crystal & theory & remark & effective work function (EWF) [eV] \\
\hline
PdCd deposited on amorphous SiO$_2$ & ML-r2SCAN & a learned potential made the glass; this method failed a lab check & 3.89 \\
Co$_3$Ti deposited on amorphous Al$_2$O$_3$ & ML-r2SCAN & a learned potential made the glass; this method failed a lab check & 4.19 \\
crystalline Ta3NbN4 on amorphous HfO2 with 4.5 O/nm² between them & ML-r2SCAN & a learned potential made the glass; this method failed a lab check & 4.59 \\
Sb$_3$Mo deposited on amorphous HfO$_2$ & ML-r2SCAN & a learned potential made the glass; this method failed a lab check & 4.63 \\
Re3Nb on amorphous HfSiO4 with 2 O/nm² between them & ML-r2SCAN & a learned potential made the glass; this method failed a lab check & 4.44 \\
crystalline TaC deposited on amorphous Al$_2$O$_3$, with 7 O/nm² at the interface & ML-r2SCAN & a learned potential made the glass; this method failed a lab check & 4.41 \\
crystalline Ta$_3$NbC$_4$ deposited on amorphous HfO$_2$ & ML-r2SCAN & a learned potential made the glass; this method failed a lab check & 3.95 \\
NbW on amorphous ZrO2 & ML-r2SCAN & a learned potential made the glass; this method failed a lab check & 3.93 \\
ZrAg deposited on amorphous HfO$_2$ & ML-r2SCAN & a learned potential made the glass; this method failed a lab check & 3.59 \\
crystalline CuPt deposited on amorphous Al$_2$O$_3$, with 4.5 O/nm² at the interface & ML-r2SCAN & a learned potential made the glass; this method failed a lab check & 6.26 \\
MgV deposited on amorphous HfO$_2$ & ML-r2SCAN & a learned potential made the glass; this method failed a lab check & 3.30 \\
Al$_3$Re deposited on amorphous SiO$_2$ & ML-r2SCAN & a learned potential made the glass; this method failed a lab check & 3.90 \\
crystalline CuSrC2 on amorphous ZrO2 & ML-r2SCAN & a learned potential made the glass; this method failed a lab check & 3.61 \\
crystalline Zr$_3$Tl deposited on amorphous HfO$_2$ & ML-r2SCAN & a learned potential made the glass; this method failed a lab check & 3.58 \\
largely disordered Ca$_3$Al deposited on amorphous Al$_2$O$_3$ & ML-r2SCAN & a learned potential made the glass; this method failed a lab check & 3.13 \\
Fe3Cd on amorphous HfO2 with 2 O/nm² between them & ML-r2SCAN & a learned potential made the glass; this method failed a lab check & 4.25 \\
crystalline Tc$_3$Al deposited on amorphous Al$_2$O$_3$, with 2 O/nm² at the interface & ML-r2SCAN & a learned potential made the glass; this method failed a lab check & 4.63 \\
TiZr deposited on amorphous Al$_2$O$_3$, with 7 O/nm² at the interface & ML-r2SCAN & a learned potential made the glass; this method failed a lab check & 3.53 \\
crystalline Ir$_3$WC$_4$ deposited on amorphous HfSiO$_4$, with 2 O/nm² at the interface & ML-r2SCAN & a learned potential made the glass; this method failed a lab check & 5.37 \\
Ir$_3$Sc deposited on amorphous ZrO$_2$ & ML-r2SCAN & a learned potential made the glass; this method failed a lab check & 4.23 \\
NbRu on amorphous Al2O3 with 4.5 O/nm² between them & ML-r2SCAN & a learned potential made the glass; this method failed a lab check & 4.52 \\
crystalline Ba3MoC4 on amorphous ZrO2 with 2 O/nm² between them & ML-r2SCAN & a learned potential made the glass; this method failed a lab check & 3.49 \\
Cr$_3$Rh deposited on amorphous ZrO$_2$ & ML-r2SCAN & a learned potential made the glass; this method failed a lab check & 4.21 \\
crystalline Mo$_3$Ni deposited on amorphous HfO$_2$, with 2 O/nm² at the interface & ML-r2SCAN & a learned potential made the glass; this method failed a lab check & 4.24 \\
TaPt deposited on amorphous HfO$_2$ & ML-r2SCAN & a learned potential made the glass; this method failed a lab check & 4.03 \\
NbSi3 on amorphous ZrO2 & ML-r2SCAN & a learned potential made the glass; this method failed a lab check & 3.93 \\
HfPb deposited on amorphous HfO$_2$ & ML-r2SCAN & a learned potential made the glass; this method failed a lab check & 3.62 \\
Cr$_3$Ir deposited on amorphous HfSiO$_4$ & ML-r2SCAN & a learned potential made the glass; this method failed a lab check & 4.42 \\
crystalline La$_3$MoN$_4$ deposited on amorphous Al$_2$O$_3$ & ML-r2SCAN & a learned potential made the glass; this method failed a lab check & 3.28 \\
MnRe on amorphous HfO2 & ML-r2SCAN & a learned potential made the glass; this method failed a lab check & 4.08 \\
Hf$_3$Ir deposited on amorphous HfSiO$_4$ & ML-r2SCAN & a learned potential made the glass; this method failed a lab check & 3.90 \\
Pt$_3$Y deposited on amorphous SiO$_2$ & ML-r2SCAN & a learned potential made the glass; this method failed a lab check & 4.22 \\